Estimates, from a fitted model

# ML-estimated band gap [eV]; ML-estimated heat of formation [eV per atom]
B1 Br2 Cd2 Na1 O3 = 4.4 -1.77
SiO1.96S0.04 = 8.1 -3.11
ZnO0.1S0.9 = 3.2 -1.08
CsSnCl2.08Br0.92 [Pm-3m, #221] = 2.4 -1.54
As1 K3 Se4 = 2.1 -0.94
H2 Mn1 O5 Sb1 = 2.3 -1.54
Hg1 Li1 P1 = 0.63 -0.39
Li2In2GeSe5.82Te0.18 = 2.2 -0.79